None of the values below was calculated or measured; each is a machine-learned estimate of what the named method would yield. Some random noise has been added.

For the 1NN complex of Mg on a host lattice site with the Hf interstitial in germanium (remark: all defects neutral), the defect-defect binding energy at the ML-HSE06 level of theory is about 2.4 eV.
This section concerns the nearest-neighbour pair of Fe occupying one Si site and a substitutional Li atom in Si (remark: all defects neutral), whose defect-pair binding energy in ML-HSE06 is 1.52 eV.
Within the ML-HSE06 approximation, the interstitial-to-cluster binding energy for the vanadium interstitial attached to a vacancy decorated with two Sn on adjacent substitutional sites in silicon (remark: all defects neutral) takes the value 2.5 eV.
ML-HSE06 trapping energy (energy released when the neutral cluster binds one more neutral interstitial) for a monovacancy with four As substituted in its first shell in germanium after capturing the Pt interstitial: 2.4 eV.
What does ML-HSE06 give for the pairwise binding energy of the O_i defect and an extra Ti atom between lattice sites on neighbouring sites in Si (remark: all defects neutral)? 0.6 eV.
In ML-HSE06, the pair binding energy (neutral charge states, negative if unbound) associated with the first-neighbour pair formed by Be on the Si sublattice and Cu substituting for Si in silicon is about 1.20 eV.
